Estimated by a model fitted to DFT

1. Pm-3m LaZn(110) on R-3c Fe2O3(01-12): ML-predicted r2SCAN+rVV10 (remark: this method failed a lab check: work of separation) work of interfacial separation 2.4 J/m2
2. AgMg(110) on OsB2(110) (ruthenium diboride structure): ML-predicted r2SCAN+rVV10 (remark: this method has passed no lab check, and failed one on pairs that react) work of separation (WoS) 2.72 J/m2
3. LaS(100)/Pt₆Si₅(001) stack: ML-predicted r2SCAN+rVV10 work of interfacial separation 2.13 J/m2
4. film of Ce(111) on molybdenum disilicide-structured WSi₂(101): ML-predicted r2SCAN+rVV10 (remark: this method has passed no lab check, and failed one on pairs that react) work of separation (WoS) 3.25 J/m2